| formula | symmetry | theory | result |
|---|---|---|---|
| BaRe$_{2}$(AsO$_{4}$)$_{2}$ | R$\bar{3}$ | ML-r2SCAN | F$_{vib}$(600 K) -65 meV/atom |
| NdLa2ScO6 | R3 | ML-r2SCAN | conduction-band polaron mass 2.1 m_0 |